Surrogate-model predictions

ferroelectric orthorhombic HfO2, nearest-neighbour configuration of a single N atom replacing O and the Lu-on-Hf substitution; surrogate HSE06 (remark: shallow levels aren't counted); thermodynamic +2/+1 level above the valence band 1.79 eV
ZrO2 (space group P42/nmc), interstitial Sn diffusion, tetragonal, charge 0; estimated HSE06; kinetic barrier to long-range diffusion 1.26 eV